Na2CaMg(PO4)2 (C2)
functional: ML-r²SCAN
electronic permittivity: 2.62

monoclinic ZnCoGeO4 (Cc)
functional: ML-r²SCAN+U and HSE06
electronic permittivity: 3.65

rhombohedral Ba3As14 (R-3m)
functional: ML-HSE06, on the structure from r²SCAN
electronic permittivity in HSE06: 8.6

monoclinic LiCo(SO4)(OH) (P2_1/c)
functional: ML-r²SCAN+U and HSE06
electronic permittivity: 2.65

monoclinic Mg16Hf7MoO32 (C2/m)
functional: ML-HSE
electronic permittivity: 3.23

monoclinic YAs15O24 (Pm)
functional: ML-r²SCAN
electronic permittivity: 3.75

monoclinic Ge(SO3)2 (P2_1/c)
functional: ML-HSE
electronic permittivity: 2.94

orthorhombic Ba4PdTaO8 (Cmmm)
functional: ML-r²SCAN
electronic permittivity: 5.24

RbCrO2 (Cmcm)
functional: ML-r²SCANh
electronic permittivity: 3.40

monoclinic Li3CoH6 (C2/m)
functional: ML-r²SCAN
electronic permittivity by r2SCAN: 3.67

cubic ZnLa2S4 (Fd-3m)
functional: ML-r²SCAN
electronic permittivity by r2SCAN: 5.84

orthorhombic PbSO4 (Pnma)
functional: ML-HSE
electronic permittivity: 3.28

monoclinic Ba2InGa2Ge5N11 (P2_1)
functional: ML-r²SCAN
electronic permittivity by r2SCAN: 5.35

tetragonal Sr25CaTi7GeO44 (I-4m2)
functional: ML-r²SCAN and r²SCAN+rVV10
electronic permittivity: 3.80

monoclinic PbSn3S4 (Pm)
functional: ML-r²SCAN
electronic permittivity by r2SCAN: 12.4

monoclinic Sb2OSeS (C2/m)
functional: ML-HSE06+D3
electronic permittivity: 9.2

orthorhombic Cs4Cu3F10 (Cmce)
functional: ML-r²SCAN+U and HSE06
electronic permittivity: 2.33

cubic AlSb (F-43m)
functional: ML-HSE06+D3
electronic permittivity: 9.9

Cs3ZrO4(OB)2·6H2O (C2/c)
functional: ML-r²SCAN and r²SCAN+rVV10
electronic permittivity: 2.53

Y2PbO4 (Ama2)
functional: ML-r²SCAN
electronic permittivity: 4.80

MgCd2ZnSe4 (I-42m)
functional: ML-HSE
electronic permittivity: 5.50

RbK2Sc(AsO4)2 (P-3m1)
functional: ML-r²SCAN
electronic permittivity by r2SCAN: 2.92

orthorhombic AsVO4 (Pnma)
functional: ML-HSE
electronic permittivity: 3.91

BaCaMgP2 (Cmc21)
functional: ML-r²SCAN
electronic permittivity: 7.45